Output of a DFT surrogate for real and hypothetical materials (not simulated directly).

the ThPt2In2 (20-3) surface (C2/m) was studied in ML-r2SCAN meta-GGA, where its electron work function equals 3.9 eV. the Sn3Si4 (107) surface (I4/mmm) was studied in ML-r2SCAN meta-GGA, where its electron work function equals 4.5 eV. Within ML-r2SCAN meta-GGA, the Pd4Ti4Sr (211) surface (I4/mmm) is found to have an electron work function of 3.3 eV. Within ML-r2SCAN meta-GGA, the Mg2TiGa (111) surface (P4/mmm) is found to have an electron work function of 4.0 eV. the Hf4NbC5 (310) surface (I4/m) was studied in ML-r2SCAN meta-GGA, where its electron work function equals 3.8 eV. Within ML-r2SCAN meta-GGA, the (010) surface of Hf3H (Cmcm) is found to have an electron work function of 3.8 eV. Within ML-r2SCAN+rVV10, the Li2Y5Bi4Se2 (211) surface (Pnma) is found to have an electron work function of 3.5 eV. The (01-12) surface of AgZnIn2 (R-3m) was studied in ML-r2SCAN meta-GGA, where its electron work function equals 4.1 eV. the CaAl2 (10-12) surface (P6_3/mmc) was studied in ML-r2SCAN+rVV10, where its electron work function equals 3.2 eV. the Sc4SnTe3 (100) surface (I4/mmm) was studied in ML-r2SCAN+rVV10, where its electron work function equals 3.5 eV. Within ML-r2SCAN meta-GGA, the Pt5GaAl2 (130) surface (Pbam) is found to have an electron work function of 5.0 eV. the Y3SiTe (111) surface (Pm-3m) was studied in ML-r2SCAN+rVV10, where its electron work function equals 3.5 eV. the HfCoBiAs2 (001) surface (P4/nmm) was studied in ML-r2SCAN meta-GGA, where its electron work function equals 4.3 eV. The (110) surface of Zr2CuAl2 (C2/m) was studied in ML-DFT (PBEsol), where its electron work function equals 3.8 eV. Within ML-r2SCAN+rVV10, the InPa2Se6 (21-30) surface (P-3) is found to have an electron work function of 5.1 eV. the Ac4Ge3 (100) surface (I-43d) was studied in ML-r2SCAN meta-GGA, where its electron work function equals 2.5 eV.